{"compound": "Hg₂MgTe₂S", "space_group": "Cmc2₁", "method": "ML-r2SCAN+SOC", "conduction-band spin splitting [meV]": 1.0}